compound	symmetry	case	method	remark	result
Hf3Cd2B4	P-3m1	-	ML-r²SCAN	-	phonon-limited resistivity at 300 K 19 μΩ cm
AlSn8As3P	Pmn21	-	ML-r²SCAN+rVV10	-	shear modulus 21 GPa
GaP5O14	P1, No. 1	-	ML-r²SCAN	-	formation energy -2.2 eV/atom
Ta5MnRu6	Immm, No. 71	-	ML-r²SCAN	-	plasma frequency 3.1 eV
tin ditelluride	R-3m, No. 166	-	ML-r²SCAN+rVV10	-	shear modulus 11 GPa
Pb5Os2V2	I4/mmm, No. 139	-	ML-r²SCAN	-	predicted band gap 0.0 eV
antimony thiophosphate(0 1 1) surface	Ibca, No. 73	from the bulk band edges	ML-r²SCAN+rVV10	-	ionization energy 6.1 eV
monolayer SnSe on Ni(100)	-	-	ML-r²SCAN+rVV10	-	unrelaxed work of separation 2.9 J/m²
Ho2Ge2Tl	Cmmm	-	ML-r²SCAN	4f levels left out	predicted band gap 0.0 eV
Si (100)–Au2Pb interface, with interfacial Pd	-	-	ML-r²SCAN with HSE06 band edges	this method failed a lab check	electron barrier 0.7 eV
bilayer Mg2Ga2Se5	-	-	ML-r²SCAN+rVV10	this method failed a lab check	work of separation 0.25 J/m²
amorphous Si70Ca30 oxynitride with 71% N	-	-	ML-r²SCAN with HSE06's shift	a learned potential made the glass; this method failed a lab check	predicted Tauc gap 4.7 eV